Estimates, from a fitted model

# ML-estimated mean atomic volume [Å^3]; ML-estimated incompressibility [GPa]; ML-estimated enthalpy of formation from the elements [eV/at.]
P-1 C5H6O7Dy | 9.91, 27.4, -1.1
ZnCl2O6 | 14.31, 20.9, -0.42
Ru6Dy2C5 | 12.59, 223, -0.24
La7Cl11O5 | 22.6, 56, -3.3
K5Ca9B7Br2Se21 | 26.6, 26.6, -1.3
MoDy6O12 | 13.53, 151, -3.5
AuK2Ge | 30.7, 19.1, -0.32
ZrV2H6O10 | 10.95, 35.6, -1.9